Machine-learning estimates, not calculations

{"formula": "α-Al2O3", "sg": "R-3c", "case": "Se atom occupying an O site paired with a Si atom occupying an O site", "xc": "ML-estimated HSE06", "binding energy (positive if they attract) (Se_O(0) + Si_O(0) → Se_O–Si_O(0)) [eV]": 1.22}
{"formula": "monoclinic HfO2", "sg": "P21/c", "case": "Se_O-O_i complex", "xc": "ML-predicted HSE06", "charge-conserving binding energy for Se_O(+4) + O_i(+2) → Se_O–O_i(+6) [eV]": 1.86}
{"formula": "NiSi", "sg": "Pnma", "case": "Ru_Si + V_Si complex, orthorhombic", "xc": "surrogate r2SCAN", "migration barrier [eV]": 1.9}
{"formula": "α-quartz SiO2", "case": "H interstitial with Re on the Si sublattice as its nearest neighbour", "xc": "surrogate HSE06", "remark": "shallow levels aren't counted", "transition level above valence band (0/-1) [eV]": 5.89}
{"formula": "zinc-blende SiGe", "sg": "F-43m", "case": "copper atom at an interstitial site beside substitutional copper on the silicon sublattice, an ordered alloy", "xc": "ML-predicted HSE06", "binding energy (positive if they attract) (Cu_Si(-2) + Cu_i(+1) → Cu_Si–Cu_i(-1)) [eV]": 1.13}
{"formula": "3C-SiC", "case": "Fe on the C site paired with a C vacancy [-1]", "xc": "ML-predicted r2SCAN", "migration barrier [eV]": 4.37}
{"formula": "monoclinic Ga2O3", "case": "substitutional I on the O site as a nearest neighbour of one F atom in an interstitial position", "xc": "ML-HSE06", "binding energy of the pair in charge state +2 [eV]": 1.46}
{"formula": "monoclinic ZrO2", "sg": "P21/c", "case": "Mo occupying one Zr site as a nearest neighbour of a single Sc atom replacing Zr", "xc": "ML-predicted HSE06", "stabilization energy of the pair in Mo_Zr(-1) + Sc_Zr(-1) → Mo_Zr–Sc_Zr(-2) [eV]": -0.15}